Calculated results with some random noise added

bixbyite In2O3, complex formed by a Mo-for-In substitution and a Zr-for-In substitution by approximate HSE06 hybrid DFT => transition level above valence band (+3/+2) 2.3 eV
4H-SiC (P63mc), O on C's site next to a vacancy of C by approximate HSE06 hybrid DFT => transition level above valence band (+4/+2) 0 eV
ferroelectric orthorhombic HfO2, complex formed by a N-for-O substitution and a H interstitial by approximate HSE06 hybrid DFT => transition level above valence band (+2/0) 1.92 eV
wurtzite GaN (P63mc, hexagonal), complex formed by a Sn-for-Ga substitution and a Sn-for-Ga substitution by approximate HSE06 hybrid DFT => transition level above valence band (+2/+1) 3.07 eV
alpha-Al2O3, complex formed by a La-for-Al substitution and a Mg-for-Al substitution by approximate HSE06 hybrid DFT (remark: the host may rearrange around La_Al–Mg_Al(+1)) => transition level above valence band (+2/+1) 0.57 eV
rutile GeO2 (P42/mnm), Ge vacancy by approximate HSE06 hybrid DFT (remark: v_Ge(-4) may not be converged; v_Ge can rearrange into a lower defect) => transition level above valence band (-3/-4) 2.03 eV
hafnon (HfSiO4), complex formed by a La-for-Hf substitution and a P-for-Si substitution by approximate HSE06 hybrid DFT (remark: La_Hf–P_Si(-4) has rearranged away from the named sites; some electrons of La_Hf–P_Si(-4) may be the host's own; La_Hf–P_Si(-4) may not be converged) => transition level above valence band (-2/-4) 7.24 eV
w-AlN, Ge-for-Al substitution by approximate HSE06 hybrid DFT => transition level above valence band (+1/-1) 4.09 eV
diamond-cubic Ge, complex formed by a substitutional S atom and a substitutional Si atom by approximate HSE06 hybrid DFT => transition level above valence band (+2/+1) 0.15 eV
Si-I, complex formed by a substitutional Sb atom and a substitutional Te atom by approximate HSE06 hybrid DFT => transition level above valence band (+3/+2) 0.11 eV
3C-GaP, complex formed by a Mg-for-Ga substitution and a H interstitial by approximate HSE06 hybrid DFT => transition level above valence band (0/-2) 2.24 eV
hexagonal La2O3 (P-3m1, trigonal), C-for-O substitution by approximate HSE06 hybrid DFT => transition level above valence band (0/-1) 2.68 eV
zinc blende GaAs (F-43m, cubic), complex formed by a Cu-for-Ga substitution and a S-for-As substitution by approximate HSE06 hybrid DFT => transition level above valence band (0/-1) 0.47 eV
wurtzite ZnO (P63mc, hexagonal), complex formed by a Li-for-Zn substitution and an O monovacancy by approximate HSE06 hybrid DFT => transition level above valence band (+1/-1) 2.25 eV